ordered Ba₀.₈Ca₁.₂ScSbO₆ (#146) / ML-r2SCAN+U+rVV10 / Young's modulus of elasticity: 210 GPa
tavorite LiNi(SO₄)F / ML-r2SCAN+U / Young's modulus of elasticity: 95 GPa
LaNi₂AlSi (#44) / ML-r2SCAN+rVV10 / Young's modulus of elasticity: 120 GPa
LiY₃O₃N (#221) / ML-DFT-r2SCAN / Young's modulus of elasticity: 272 GPa
Cu₃Yb₂AgTe₆ (#2) / ML-r2SCAN+rVV10 / Young's modulus of elasticity: 45.7 GPa
Hf₄MoZn₃ (#123) / ML-DFT-r2SCAN / Young's modulus of elasticity: 153 GPa
La₆Ni₂N (#14) / ML-DFT-r2SCAN / Young's modulus of elasticity: 39.9 GPa
TiMn₇FeRh₇Se₁₆ (#2) / ML-r2SCAN+rVV10 / Young's modulus of elasticity: 99 GPa
Sr₃ThTa₄O₁₅ (#7) / ML-DFT-r2SCAN / Young's modulus of elasticity: 202 GPa
AgLa₂Sn₂S₂ (#160) / ML-DFT-r2SCAN / Young's modulus of elasticity: 64 GPa
Ca₄As₂Te (#141) / ML-r2SCAN+rVV10 / Young's modulus of elasticity: 44.8 GPa
U₃VSi₅ (#193) / ML-DFT-r2SCAN / Young's modulus of elasticity: 187 GPa
BaMgS₂ (#129) / ML-r2SCAN+rVV10 / Young's modulus of elasticity: 68 GPa
ZrCuGa (#189) / ML-DFT-r2SCAN / Young's modulus of elasticity: 198 GPa
In₂Ga₄O₉ (#193) / ML-r2SCAN+rVV10 / Young's modulus of elasticity: 219 GPa
Ce2IrIn8 (P4/mmm) / ML-DFT-r2SCAN / Young's modulus of elasticity: 103 GPa
Na₃HPo (#62) / ML-DFT-r2SCAN / Young's modulus of elasticity: 29.4 GPa
ZrMnGe (#129) / ML-DFT-r2SCAN / Young's modulus of elasticity: 195 GPa
Ca₂SnSrO₄Br₂ (#2) / ML-r2SCAN+rVV10 / Young's modulus of elasticity: 55 GPa
Ba₂ZrPb₂ (#12) / ML-DFT-r2SCAN / Young's modulus of elasticity: 38.1 GPa
SrB₂Se₄ (#9) / ML-DFT-r2SCAN / Young's modulus of elasticity: 40.5 GPa
NaMgSbO₄ (#59) / ML-DFT-r2SCAN / Young's modulus of elasticity: 147 GPa
Ta₆MnRe₄W₃C₆ (#123) / ML-DFT-r2SCAN / Young's modulus of elasticity: 485 GPa
PrO (#109) / ML-DFT-r2SCAN / Young's modulus of elasticity: 107 GPa